Surrogate-model predictions

With estimated HSE06, we obtain for a nearest-neighbor pair of an aluminum vacancy and beryllium on the aluminum site in θ-Al2O3 a pair binding energy (Be_Al(-1) + v_Al(0) → Be_Al–v_Al(-1)) of 0.36 eV.